Neural-network predictions for known or invented materials (not first-principles results):

Task: estimate the ML-r²SCAN+rVV10 result for a bilayer of ThSbI (remark: this method failed a lab check).
Answer: energy per unit area required to separate the layers 0.232 J/m2

Task: estimate the ML-r²SCAN+rVV10 result for a bilayer of Ta₂AgF₁₂ (remark: this method failed a lab check).
Answer: energy per unit area required to separate the layers 0.259 J/m2

Q: What does ML-r²SCAN+rVV10 give for a bilayer of Cu₂TiTe₄ (remark: this method failed a lab check)?
A: The energy per unit area required to separate the layers is 0.374 J/m2.

Q: What does ML-r²SCAN+rVV10 give for bilayer NpS3 (remark: this method failed a lab check)?
A: The energy per unit area required to separate the layers is 0.304 J/m2.

Q: What does ML-r²SCAN+rVV10 give for a bilayer of KF(H₂O)₂ (remark: this method failed a lab check)?
A: The energy per unit area required to separate the layers is 0.563 J/m2.

Task: estimate the ML-r²SCAN+rVV10 result for bilayer Nb2AgSe4 (remark: this method failed a lab check).
Answer: energy per unit area required to separate the layers 0.413 J/m2

Q: What does ML-r²SCAN+rVV10 give for bilayer CuSi2Se2O6Cl6 (remark: this method failed a lab check)?
A: The energy per unit area required to separate the layers is 0.204 J/m2.

Task: estimate the ML-r²SCAN+rVV10 result for a bilayer of AgBiP₂Se₆ (remark: this method failed a lab check).
Answer: energy per unit area required to separate the layers 0.262 J/m2

Task: estimate the ML-r²SCAN+rVV10 result for a bilayer of CuTe₂Br (remark: this method failed a lab check).
Answer: energy per unit area required to separate the layers 0.314 J/m2

Task: estimate the ML-r²SCAN+rVV10 result for a bilayer of Li₂CrSe₄ (remark: this method failed a lab check).
Answer: energy per unit area required to separate the layers 0.302 J/m2

Q: What does ML-r²SCAN+rVV10 give for a bilayer of Ta₃SiTe₆ (remark: this method failed a lab check)?
A: The energy per unit area required to separate the layers is 0.362 J/m2.

Task: estimate the ML-r²SCAN+rVV10 result for a bilayer of TaMn₂Te₃ (remark: this method failed a lab check).
Answer: energy per unit area required to separate the layers 0.333 J/m2

Q: What does ML-r²SCAN+rVV10 give for a bilayer of PdPS (remark: this method failed a lab check)?
A: The energy per unit area required to separate the layers is 0.440 J/m2.

Task: estimate the ML-r²SCAN+rVV10 result for a bilayer of HfSeS₄ (remark: this method failed a lab check).
Answer: energy per unit area required to separate the layers 0.264 J/m2

Task: estimate the ML-r²SCAN+rVV10 result for a bilayer of LuOCl (remark: this method failed a lab check).
Answer: energy per unit area required to separate the layers 0.295 J/m2

Task: estimate the ML-r²SCAN+rVV10 result for a bilayer of ScSb₂S₄Cl (remark: this method failed a lab check).
Answer: energy per unit area required to separate the layers 0.331 J/m2

Task: estimate the ML-r²SCAN+rVV10 result for a bilayer of MnAsS₄ (remark: this method failed a lab check).
Answer: energy per unit area required to separate the layers 0.296 J/m2

Q: What does ML-r²SCAN+rVV10 give for a bilayer of MnB₂Se₆ (remark: this method failed a lab check)?
A: The energy per unit area required to separate the layers is 0.316 J/m2.

Q: What does ML-r²SCAN+rVV10 give for a bilayer of InOBr (remark: this method failed a lab check)?
A: The energy per unit area required to separate the layers is 0.214 J/m2.

Task: estimate the ML-r²SCAN+rVV10 result for bilayer BaPSe3 (remark: this method failed a lab check).
Answer: energy per unit area required to separate the layers 0.252 J/m2

Q: What does ML-r²SCAN+rVV10 give for a bilayer of TaSe₂ (remark: this method failed a lab check)?
A: The energy per unit area required to separate the layers is 0.359 J/m2.

Q: What does ML-r²SCAN+rVV10 give for bilayer WSe₂ (space group 160) (remark: this method failed a lab check)?
A: The energy per unit area required to separate the layers is 0.350 J/m2.

Q: What does ML-r²SCAN+rVV10 give for a bilayer of AlSiSe₃ (remark: this method failed a lab check)?
A: The energy per unit area required to separate the layers is 0.246 J/m2.

Q: What does ML-r²SCAN+rVV10 give for a bilayer of AlPS₃ (remark: this method failed a lab check)?
A: The energy per unit area required to separate the layers is 0.246 J/m2.

Task: estimate the ML-r²SCAN+rVV10 result for a bilayer of VTe₂Br₂ (remark: this method failed a lab check).
Answer: energy per unit area required to separate the layers 0.240 J/m2

Q: What does ML-r²SCAN+rVV10 give for a bilayer of Zr₂PTe₂ (remark: this method failed a lab check)?
A: The energy per unit area required to separate the layers is 0.361 J/m2.

Task: estimate the ML-r²SCAN+rVV10 result for a bilayer of Mn(OH)₂ (remark: this method failed a lab check).
Answer: energy per unit area required to separate the layers 0.568 J/m2

Q: What does ML-r²SCAN+rVV10 give for a bilayer of CuSSe (remark: this method failed a lab check)?
A: The energy per unit area required to separate the layers is 0.439 J/m2.

Q: What does ML-r²SCAN+rVV10 give for a bilayer of TlSeTe₃ (remark: this method failed a lab check)?
A: The energy per unit area required to separate the layers is 0.378 J/m2.

Task: estimate the ML-r²SCAN+rVV10 result for a bilayer of ZrTaS₄ (remark: this method failed a lab check).
Answer: energy per unit area required to separate the layers 0.320 J/m2

Task: estimate the ML-r²SCAN+rVV10 result for a bilayer of PdS₂ (remark: this method failed a lab check).
Answer: energy per unit area required to separate the layers 0.400 J/m2

Task: estimate the ML-r²SCAN+rVV10 result for a bilayer of LuCu₂Te₄ (remark: this method failed a lab check).
Answer: energy per unit area required to separate the layers 0.371 J/m2